These calculated values have been blurred a little, so none is exact

{"formula": "monoclinic HfO2", "case": "Sr atom occupying a Hf site paired with a Zr_Hf substitution", "xc": "approximate HSE06", "remark": "the host may rearrange around Sr_Hf(0)", "binding energy of the pair in charge state 0 [eV]": -0.64}